Within ML-r²SCAN+rVV10, non-crystalline Si₄₁B₅₉ (at.%, mass density 2.421 g cm⁻³) (remark: a learned potential made the glass) is found to have a formation energy of 0.3 eV/atom.